Surrogate-model predictions

Formula & Method & Remark & Interfacial work of separation [J/m²] \\
\hline
Im-3m Cr(110) on F-43m GaAs(110) & ML-r2SCAN+rVV10 & this method failed a lab check: work of separation & 2.54 \\
TiAlN2(001) [rock salt (100)] deposited on CoSn2(101) & ML-r2SCAN+rVV10 & - & 1.61 \\
Gd2BiO2(001) deposited on NiB(110) & ML-r2SCAN+rVV10 & - & 2.98 \\
ZrH2(101) deposited on YPt3(110) & ML-r2SCAN+rVV10 & - & 3.68 \\
Ca(100) deposited on Pt3Ge(101) & ML-r2SCAN+rVV10 & - & 2.79 \\
TiW(110) [bcc (110)] deposited on TaRu(111) & ML-r2SCAN+rVV10 & - & 4.96 \\
TaN(10-10) [P-6m2] deposited on PrMg(100) & ML-r2SCAN+rVV10 & - & 2.65 \\
Ir2Si(010) deposited on ZnSnSb2(110) & ML-r2SCAN+rVV10 & this method failed a lab check: work of separation & 2.01 \\
ThTe(111) deposited on MgAl2O4(111) & ML-r2SCAN+rVV10 & this method failed a lab check: work of separation & 3.32 \\
I-42m Cu2HgSiTe4(001) on Fm-3m ScN(100) & ML-r2SCAN+rVV10 & - & 0.88 \\
NbAu2(11-20) deposited on Nb6C5(110) & ML-r2SCAN+rVV10 & - & 3.5 \\
Co(0001) deposited on ZrC(001) & ML-r2SCAN+rVV10 & this method has passed no lab check, and failed one on pairs that react & 2.99 \\
TaGe2(0001) deposited on Ti2AlN(0001) & ML-r2SCAN+rVV10 & - & 5.25 \\
SrPd2(111) deposited on Pt(100) & ML-r2SCAN+rVV10 & - & 3.1 \\
TiN(001) deposited on LiF(110) & ML-r2SCAN+rVV10 & this method failed a lab check: a work of adhesion's change between two substrates & 0.68 \\
B13C2(01-12) deposited on Cu2ZnSnS4(001) & ML-r2SCAN+rVV10 & this method failed a lab check: work of separation & 2.79 \\
ZnAl2Te4(100) deposited on CrN(100) & ML-r2SCAN+rVV10 & - & 0.58 \\
P63/mmc ZrNi3(10-10) on P-62m TaN(10-10) & ML-r2SCAN+rVV10 & - & 4.81 \\
PaAs(100) deposited on Mg3NF3(100) & ML-r2SCAN+rVV10 & this method failed a lab check: work of separation & 1.95 \\
BaNb7O9(001) deposited on VH2(111) & ML-r2SCAN+rVV10 & - & 0.99 \\
Pb(111) deposited on TiSi-ended Ti5Si3(0001) & ML-r2SCAN+rVV10 & this method has passed no lab check, and failed one on pairs that react & 1.43 \\
fcc Co(100) deposited on Ti(0001) & ML-r2SCAN+rVV10 & - & 5.68 \\
I-42m V3S(100) on Fm-3m LaTe(100) & ML-r2SCAN+rVV10 & - & 2.01 \\
Ca(111) on B-ended TaB2(0001) (aluminium diboride structure) & ML-r2SCAN+rVV10 & this method has passed no lab check, and failed one on pairs that react & 2.96 \\
Cu3TaSe4(110) deposited on BeS(110) & ML-r2SCAN+rVV10 & - & 0.46 \\
Hf2S(10-12) deposited on ScTaO4(11-1) & ML-r2SCAN+rVV10 & this method failed a lab check: work of separation & 2.32 \\
ErSb(100) deposited on SmRh(111) & ML-r2SCAN+rVV10 & - & 2.08 \\
YPt2(111) deposited on CaZn2As2(0001) & ML-r2SCAN+rVV10 & this method failed a lab check: work of separation & 1.89 \\
Im-3m Mo(110) on I4/mcm Ta5Si3(211) & ML-r2SCAN+rVV10 & - & 4.84 \\
tetragonal YSi2(001) deposited on MnTe(10-12) & ML-r2SCAN+rVV10 & this method failed a lab check: work of separation & 0.98 \\
Er(10-10) deposited on ZrAl3(001) & ML-r2SCAN+rVV10 & - & 2.92 \\
ScRh3(110) deposited on HfSe3(001) & ML-r2SCAN+rVV10 & this method failed a lab check: work of separation & 2.32 \\